These calculated values have been blurred a little, so none is exact

With approximate hybrid DFT (HSE06), we obtain for the (N_B–Vac_B) defect complex in h-BN in P6_3/mmc, #194 (remark: N_B–v_B(+2) may not be converged; N_B(+2) may not be converged; v_B can rearrange into a lower defect) an association energy (> 0 is attractive) for N_B^2+ + Vac_B^0 -> (N_B–Vac_B)^2+ of 4.07 eV.
Calculations on a pair made of vanadium on the Si site and a vacant Si site in 4H-SiC with approximate hybrid DFT (HSE06) (remark: vanadium_Si–v_Si(0) can rearrange into a lower defect; vanadium_Si–v_Si can rearrange into a lower defect) yield a (0/1-) CTL above the VBM of 1.85 eV.
With approximate hybrid DFT (HSE06), we obtain for the (Sc_Mg–Sc_Mg) defect complex in MgO an association energy (> 0 is attractive) for Sc_Mg^0 + Sc_Mg^0 -> (Sc_Mg–Sc_Mg)^0 of 1.1 eV.
With approximate DFT (r2SCAN), we obtain for Ta_i diffusion in garnet Y3Al5O12 (q = +2, unpaired electrons: 1) (remark: By the program's test, r2SCAN's top is a crossing of two electronic states, and not a smooth saddle) an Em (3D) of 1.51 eV.
With approximate hybrid DFT (HSE06), we obtain for the (N_As–Te_As) defect complex in GaAs an association energy (> 0 is attractive) for neutral defects of -0.2 eV.
Calculations on the (Cl_Se–O_Se) defect complex in 2H-WSe2 in P6_3/mmc, #194 with approximate hybrid DFT (HSE06) yield an association energy (> 0 is attractive) for Cl_Se^0 + O_Se^0 -> (Cl_Se–O_Se)^0 of -0.33 eV.
With approximate hybrid DFT (HSE06), we obtain for In_i diffusion in bixbyite Sc2O3 (q = +1) an Em (3D) of 0.88 eV.
With approximate hybrid DFT (HSE06), we obtain for the (Vac_O–Vac_Y) defect complex in cubic Y2O3 an association energy (> 0 is attractive) for neutral defects of 5.22 eV.